Surrogate-model predictions

YGa2 (11-20) [P6/mmm]/TiC (100) [Fm-3m]; ML-r2SCAN+rVV10; work of separation W_sep: 2.15 J m-2
V3B2 (100) [P4/mbm]/YB2 (11-20) [P6/mmm]; ML-r2SCAN+rVV10; work of separation W_sep: 5.27 J m-2
HfRu (100) [Pm-3m]/TaTe2 (20-1) [C2/m]; ML-r2SCAN+rVV10; work of separation W_sep: 2.29 J m-2
Au (111) [Fm-3m]/BaHCl (001) [P4/nmm]; ML-r2SCAN+rVV10 (remark: this method failed a lab check: work of separation); work of separation W_sep: 0.5 J m-2